Task: estimate the ML-r²SCAN result for tetragonal Pt₆La (I4/mmm, No. 139).
Answer: Debye temperature 244 K

Task: estimate the ML-r2SCAN + spin-orbit coupling result for C18H48GeSn4 (R3).
Answer: conduction-band spin splitting Δc 0.0 meV